Estimated by a model fitted to DFT

Formula, Space group, Case, Functional, Result
diamond cubic Si, Fd-3m, interstitial Cr next to interstitial Cu, ML-DFT-HSE06, association energy for (Cr_i-Cu_i)^+1 from Cr_i^+1 + Cu_i^0 (positive if bound) 0.58 eV
bixbyite In2O3, -, C–Te complex (CO–TeO), ML-predicted DFT-HSE06, association energy for (C_O-Te_O)^0 from C_O^+2 + Te_O^0 + 2 e⁻ (positive if bound) 0.92 eV
wurtzite AlN, P6_3mc, Al–Hf complex (AlN–HfAl), ML-estimated DFT-HSE06, association energy for (Al_N-Hf_Al)^+3 from Al_N^+2 + Hf_Al^+1 (positive if bound) -0.24 eV
3C-SiC, -, Ga–Ge complex (GaSi–GeSi), surrogate DFT-HSE06, association energy for Fermi level at the valence band maximum (positive if bound) -0.06 eV
alpha-Al2O3, R-3c, F–Fe complex (F_O–Fe_i), estimated DFT-HSE06, association energy for Fermi level at the valence band maximum (positive if bound) -1.16 eV
o-HfO2, Pca2_1, Nb–Si complex (NbHf–SiHf), ML-DFT-HSE06, association energy for (Nb_Hf-Si_Hf)^+2 from Nb_Hf^+1 + Si_Hf^+1 (positive if bound) 0.24 eV
beta-Si3N4, -, C–Nb complex (CN–NbSi), surrogate DFT-HSE06, association energy for Fermi level in the middle of the gap (positive if bound) 1.23 eV
ZrSiO4, I4_1/amd, Ge–Ta complex (GeSi–TaSi), ML-estimated DFT-HSE06, association energy for neutral pair from neutral constituents (positive if bound) 0.09 eV
α-quartz SiO2, P3_221, Cd–Cu complex (Cd_Si–Cu_i), ML-predicted DFT-HSE06, association energy for (Cd_Si-Cu_i)^-3 from Cd_Si^-2 + Cu_i^-1 (positive if bound) -0.18 eV
A-type La2O3, -, C–K complex (C_La–K_i), estimated DFT-HSE06, association energy for (C_La-K_i)^+2 from C_La^+1 + K_i^+1 (positive if bound) 0.63 eV
wurtzite GaN, P6_3mc, complex of substitutional Hf on the Ga site and an interstitial vanadium atom, ML-estimated DFT-HSE06, association energy for neutral pair from neutral constituents (positive if bound) 0.59 eV
h-BN, P63/mmc, B on N's site next to P on N's site, surrogate DFT-HSE06, association energy for (B_N-P_N)^0 from B_N^0 + P_N^0 (positive if bound) 0.9 eV